# Machine-learning estimates for known or invented materials

Calculations on an isolated La impurity in platinum with ML-DFT (r2SCAN) yield an E_sol relative to the pure solute element of -2.50 eV. Calculations on the (100) face of Ge2 Sc3 Si1 (Pnma) with ML-RPBE yield an E_ads(N) from RPBE of -1.07 eV. Calculations on an isolated Au impurity in bcc tantalum with ML-DFT (r2SCAN) yield an E_sol relative to the pure solute element of -0.37 eV. Calculations on oxygen vacancy migration in sodium perchlorate (Cmcm) (ion charge: -2, path: the easiest) with ML-r2SCAN on a learned potential's paths yield a migration energy barrier of 0.54 eV. With an ML model of the study of a defect (r2SCAN, against HSE06's band edges), we obtain for a titanium-on-phosphorus substitution in As1 Be2 P3 Sn2 (C2) (remark: further charges may be stable) a defect formation energy E_f (E_F at midgap, most favorable chemical potentials) of 3.01 eV. With ML-hybrid DFT (HSE06), we obtain for the (110) face of O6 Ru1 Ti2 (C2/m) (from the bulk band edges) a valence band maximum below the vacuum level of 7.15 eV. With ML-DFT (r2SCAN), we obtain for NiPb2W (P63mc) a B_0 of 63 GPa. With an ML model of a dielectric-dependent hybrid with spin–orbit coupling, we obtain for the junction between β-Al₀.₇₅Ga₁.₂₅O₃ and β-AlIn₀.₅Ga₀.₅O₃ grown on β-In₀.₂₅Ga₁.₇₅O₃(010) (remark: this method failed a lab check) a conduction band offset of β-AlIn₀.₅Ga₀.₅O₃ with respect to β-Al₀.₇₅Ga₁.₂₅O₃ of -0.61 eV. With ML-DFT (r2SCAN), we obtain for the (011̄2) face of S3 Sr2 Zn1 (P3̄m1) a valence band maximum below the vacuum level of 4.77 eV. With ML-DFT (r2SCAN), we obtain for Pr6Zr4Sc2Ti2Si6C (P3) (remark: 4f levels left out) a predicted bandgap energy of 0.00 eV. With ML-r2SCAN+rVV10, we obtain for Al2 Cs1 Cu1 S4 (P3̄m1) a B_0 of 50.9 GPa. Calculations on Na on Fe's site in NaFeO2 (R3) (in the growth that favours it most) with ML-r2SCAN with HSE06 band edges (remark: further charges may be stable) yield a ΔH_f (E_F = E_VBM + E_g/2) of 2.23 eV.